| Compound | Symmetry | Functional | Lowest unscreened intraband plasma energy over electric-field directions [eV] |
|---|---|---|---|
| TiNbVB₆ | P-6m2, No. 187 | ML-r²SCAN | 5.16 |
| ZrPt₈Be₄ | F222, No. 22 | ML-r²SCAN | 3.77 |
| HfCoAl₂ | Cmcm, No. 63 | ML-r²SCAN | 2.89 |
| Gd₅IrPt₄ | P4/mmm, No. 123 | ML-r²SCAN | 4.61 |
| Yb₂BiAs₂ | P4/mbm, No. 127 | ML-r2SCAN+rVV10 | 1.98 |
| Au₂Zn₄Ga | C2/m, No. 12 | ML-r²SCAN | 5.80 |
| Sc2Rh3PdGe4 | P-4m2 | ML-r²SCAN | 2.80 |
| Ta₂Al₄B₅ | Ibam, No. 72 | ML-r²SCAN | 2.36 |
| Y₆NiP₂ | P-62m, No. 189 | ML-r²SCAN | 1.42 |
| Nb12Ag5Bi15As4 | Pmmn | ML-r2SCAN+rVV10 | 1.15 |
| La₃Pd₃In | Cmcm, No. 63 | ML-r²SCAN | 2.18 |
| CaTiAu₄ | P4/mmm, No. 123 | ML-r²SCAN | 2.61 |
| Ti5Al5Cr2As3Pd9 | C2/m | ML-r²SCAN | 1.39 |
| SrCaIn₃Ru | R3c, No. 161 | ML-r²SCAN | 2.82 |
| Ti₃AuN | Cmcm, No. 63 | ML-r²SCAN | 2.21 |
| Y₂MoNi₅B₂ | P4/mbm, No. 127 | ML-r²SCAN | 2.50 |